Machine-learning estimates for known or invented materials (not first-principles results).

[ML-r2SCAN] interface between crystalline Zr3NiN4 and amorphous Al2O3 (remark: a learned potential made the glass; this method failed a lab check): effective work function = 3.5 eV
[ML-r2SCAN] V-Fe-Co compound V6FeCo5 (Immm, #71): predicted band gap = 0.0 eV
[ML-r²SCAN+rVV10] Rh (111) contact to single-layer ZrNCl: unrelaxed work of separation = 0.5 J/m²
[ML-DD-RSH-CAM with spin-orbit coupling] SrSiBiSb2HO7 (P-1, #2): predicted band gap = 4.4 eV
[ML-r²SCAN+U] lithium titanium vanadium oxide (Li4Ti5V3O16) (Cm, #8): bulk modulus = 135 GPa
[ML-RPBE] Pd2O3 (P2/m), (001) surface: adsorption energy of H by RPBE = -1.3 eV
[ML-r²SCAN+rVV10] ScAs (100) on top of LiGa (111) (remark: this method failed a lab check): work of separation = 0.9 J/m²
[ML-r2SCAN] non-crystalline SiN1.941 (mass density 2.800 g cm⁻³) (remark: a learned potential made the glass): static dielectric constant = 7.0
[ML-r2SCAN] lanthanum platinum zinc germanide (LaPtZnGe2) (I-4m2, #119): energy of formation = -0.8 eV per atom
[ML-r2SCAN] Tm-Ni-Al compound TmNiAl4 (Cmcm, #63): shear modulus = 68 GPa
[ML-r2SCAN] La3ONSe2 (C2/m, #12) (remark: without LO-TO splitting): top optical phonon = 530 cm⁻¹
[ML-r2SCAN] yttrium magnesium selenide (Y2MgSe4) (Pnma, #62): electronic permittivity by r2SCAN = 5.6
[ML-r2SCAN] Pd8PTe2 (C2/m): plasma frequency = 3.7 eV
[ML-r2SCAN] Ca-Pd-Bi compound CaPd2Bi2 (P21/m, #11), (001)-oriented surface: surface energy = 0.6 J/m²
[ML-r2SCAN] yttrium scandium antimonide (YScSb) (F-43m, #216), pair of Sb_Y and Y_Sb antisite defects, charge: 0: energy to exchange two nearby atoms = 2.8 eV
[ML-RPBE] barium palladium indium germanide (BaPdIn2Ge) (I4mm, #107), (112)-oriented surface: adsorption energy of H by RPBE = -0.1 eV
[ML-PBEsol] niobium vanadium boride (NbV7B8) (C2/m, #12), (001)-oriented surface: work function = 3.9 eV
[ML-r²SCAN with HSE06 band edges] Li8N2Te (I41md, #109), vanadium incorporated on the Li sublattice (remark: further charges may be stable): transition level above valence band (0/-1) = 3.2 eV
[ML-r²SCAN+U] titanium iron cobalt oxide (Ti3FeCo2O12) (Cmmm, #65) (remark: without LO-TO splitting): top optical phonon = 780 cm⁻¹
[ML-r²SCAN+rVV10] strontium tin iridium telluride (Sr8Sn7IrTe16) (Cm, #8), (100)-oriented surface: surface energy = 0.4 J/m²
[ML-r2SCAN] Sc-Zr-Au compound Sc2ZrAu2 (P4/mbm, #127): shear modulus = 32 GPa
[ML-r2SCAN] Ca6SiBr6O5 (Pbcm): static permittivity = 11
[ML-r²SCAN+rVV10] cesium dysprosium bismuth selenide (Cs3Dy2BiSe6) (C2/m, #12): mean electron mass = 0.6 electron masses
[ML-r²SCANh] BaSr8CaS10 (P3221): static permittivity = 11